These calculated values have been blurred a little, so none is exact

crystal & space group & system & theory & remark & result \\
\hline
wurtzite AlN & - & nearest-neighbour configuration of Ge substituting for Al and the Si_Al substitutional defect & approximate HSE06 & - & neutral-state association energy 2.02 eV \\
zinc-blende InP & F-43m & phosphorus atom occupying an indium site beside magnesium replacing an indium atom & approximate HSE06 & - & binding energy (positive if they attract) (Mg_In(-1) + P_In(+2) → Mg_In–P_In(+1)) 0.57 eV \\
alpha-Al2O3 & - & Zn on Al's site next to Zn on Al's site & approximate HSE06 & - & transition level below conduction band (0/-1) 7.1 eV \\
cubic BN & - & nearest-neighbor pair of substitutional C on the N sublattice and Be at a B site & approximate HSE06 & - & location of ε(0/-1) above the valence band edge 0.84 eV \\
GaN & - & interstitial O atoms, q = 0, wurtzite & approximate r2SCAN & - & hopping barrier for long-range diffusion (within the (0 0 1) plane) 1.84 eV \\
bulk 2H-MoS2 & - & nearest-neighbour configuration of interstitial H and the O-on-S substitution & approximate HSE06 & - & binding energy in the neutral charge state 1.17 eV \\
monoclinic ZrO2 & P21/c & Ge on Zr's site next to N on O's site & approximate HSE06 & - & binding energy evaluated at the conduction band's bottom -0.52 eV \\
monoclinic HfO2 & - & nearest-neighbor pair of a Nb atom occupying a Hf site and a La atom occupying a Hf site & approximate HSE06 & - & energy of the 0/-1 transition above the valence band top 4.06 eV \\
4H-SiC & - & Ti on Si's site & approximate HSE06 & - & ε(0/-1) − E_V 2.94 eV \\
ZrSiO4 & I41/amd & Si monovacancy adjacent to the O monovacancy & approximate HSE06 & v_O–v_Si can rearrange into a lower defect; v_Si can rearrange into a lower defect & binding energy (positive if they attract) (v_O(+1) + v_Si(-4) → v_O–v_Si(-3)) 3.66 eV \\
β-Si3N4 & - & C_Si-Ge_Si complex & approximate HSE06 & - & transition level above valence band (0/-1) 4.26 eV \\
Sc2O3 & - & Au interstitial [+1], bixbyite & approximate r2SCAN & - & kinetic barrier to long-range diffusion (in all three dimensions) 1.14 eV \\
Y2O3 & Ia-3 & interstitially diffusing La with charge +3, bixbyite & approximate HSE06 & - & migration barrier (in all three dimensions) 2.24 eV \\
litharge-type SnO & - & H in interstitial configuration with charge +1 & approximate HSE06 & - & activation energy for migration (within the (0 0 1) plane) 0.5 eV \\
diamond cubic Si & Fd-3m & Al at a site normally held by Si immediately neighbouring Au substituting for Si & approximate HSE06 & - & transition level above valence band (+1/0) 0.59 eV \\
Hf0.5Zr0.5O2 in hafnia's polar orthorhombic form, with Hf and Zr in alternate (001) planes & - & C on O's site next to interstitial H & approximate HSE06 & - & thermodynamic charge transition level (+1/-1) from the valence band 3.29 eV \\